# Values estimated by a neural network for real and hypothetical materials (not first-principles results)

amorphous Ge–Te–Se (18 at.% Ge, 50 at.% Te and 32 at.% Se) by ML-r2SCAN with HSE06's shift (remark: a learned potential made the glass; this method failed a lab check) → estimated optical band gap (Tauc) 0.89 eV
amorphous In14Ag4As3Se79 by ML-r2SCAN with HSE06's shift (remark: a learned potential made the glass; this method failed a lab check) → estimated optical band gap (Tauc) 1.11 eV
amorphous Ge–Si–Te–Se (64 at.% Ge, 11 at.% Si, 4 at.% Te and 21 at.% Se) by ML-r2SCAN with HSE06's shift (remark: a learned potential made the glass; this method failed a lab check) → estimated optical band gap (Tauc) 0.59 eV
amorphous In43Ga29W16Zn12 oxide by ML-r2SCAN with HSE06's shift (remark: a learned potential made the glass; this method failed a lab check) → estimated optical band gap (Tauc) 3.39 eV
amorphous As–Sb–Te (11 at.% As, 56 at.% Sb and 33 at.% Te) by ML-r2SCAN with HSE06's shift (remark: a learned potential made the glass; this method failed a lab check) → estimated optical band gap (Tauc) 0.34 eV
amorphous Ge₀.₄₇B₀.₂₈Ca₀.₂₅Ox by ML-r2SCAN with HSE06's shift (remark: a learned potential made the glass; this method failed a lab check) → estimated optical band gap (Tauc) 4.99 eV
amorphous Al–Sb (34 at.% Al and 66 at.% Sb) by ML-r2SCAN with HSE06's shift (remark: a learned potential made the glass; this method failed a lab check) → estimated optical band gap (Tauc) 0.88 eV
amorphous Ga–In–Se (7 at.% Ga, 5 at.% In and 88 at.% Se) by ML-r2SCAN with HSE06's shift (remark: a learned potential made the glass; this method failed a lab check) → estimated optical band gap (Tauc) 1.32 eV
amorphous In–Te–Se (31 at.% In, 54 at.% Te and 15 at.% Se) by ML-r2SCAN with HSE06's shift (remark: a learned potential made the glass; this method failed a lab check) → estimated optical band gap (Tauc) 0.90 eV
amorphous Sr–Se (15 at.% Sr and 85 at.% Se) by ML-r2SCAN with HSE06's shift (remark: a learned potential made the glass; this method failed a lab check) → estimated optical band gap (Tauc) 1.57 eV
amorphous Sn–Ba–As–Se (24 at.% Sn, 10 at.% Ba, 17 at.% As and 49 at.% Se) by ML-r2SCAN with HSE06's shift (remark: a learned potential made the glass; this method failed a lab check) → estimated optical band gap (Tauc) 1.22 eV
amorphous Zr₀.₇Te₀.₂₁Ti₀.₀₅Nb₀.₀₄Ox by ML-r2SCAN with HSE06's shift (remark: a learned potential made the glass; this method failed a lab check) → estimated optical band gap (Tauc) 4.13 eV
amorphous P51Ti38Ba11 oxide by ML-r2SCAN with HSE06's shift (remark: a learned potential made the glass; this method failed a lab check) → estimated optical band gap (Tauc) 4.25 eV
amorphous Te₀.₇₅Al₀.₂₅Ox by ML-r2SCAN with HSE06's shift (remark: a learned potential made the glass; this method failed a lab check) → estimated optical band gap (Tauc) 3.72 eV
amorphous AlSiTeOx (Al:Si:Te = 78:18:4) by ML-r2SCAN with HSE06's shift (remark: a learned potential made the glass; this method failed a lab check) → estimated optical band gap (Tauc) 5.24 eV
amorphous Ta–Te–Se (48 at.% Ta, 7 at.% Te and 45 at.% Se) by ML-r2SCAN with HSE06's shift (remark: a learned potential made the glass; this method failed a lab check) → estimated optical band gap (Tauc) 2.16 eV
amorphous Hf37Ta32Al16La15 oxide by ML-r2SCAN with HSE06's shift (remark: a learned potential made the glass; this method failed a lab check) → estimated optical band gap (Tauc) 5.03 eV
amorphous Ti-B-O-N (cation ratio Ti:B = 75:25, N/(N+O) = 0.41) by ML-r2SCAN with HSE06's shift (remark: a learned potential made the glass; this method failed a lab check) → estimated optical band gap (Tauc) 3.08 eV
amorphous Ta₀.₃₉Hf₀.₂₇Ti₀.₂₁Zr₀.₁₃Ox by ML-r2SCAN with HSE06's shift (remark: a learned potential made the glass; this method failed a lab check) → estimated optical band gap (Tauc) 4.43 eV
amorphous Si94P6 oxynitride with 15% N by ML-r2SCAN with HSE06's shift (remark: a learned potential made the glass; this method failed a lab check) → estimated optical band gap (Tauc) 6.16 eV
amorphous Hf₀.₄₃La₀.₃₄Si₀.₁₃Zr₀.₁Ox by ML-r2SCAN with HSE06's shift (remark: a learned potential made the glass; this method failed a lab check) → estimated optical band gap (Tauc) 5.54 eV
amorphous Ge–Sb–Te–Se (22 at.% Ge, 20 at.% Sb, 18 at.% Te and 40 at.% Se) by ML-r2SCAN with HSE06's shift (remark: a learned potential made the glass; this method failed a lab check) → estimated optical band gap (Tauc) 1.00 eV
amorphous Si69Sr31 oxynitride with 46% N by ML-r2SCAN with HSE06's shift (remark: a learned potential made the glass; this method failed a lab check) → estimated optical band gap (Tauc) 4.83 eV
amorphous Te59Ge20Pb13La8 oxide by ML-r2SCAN with HSE06's shift (remark: a learned potential made the glass; this method failed a lab check) → estimated optical band gap (Tauc) 3.75 eV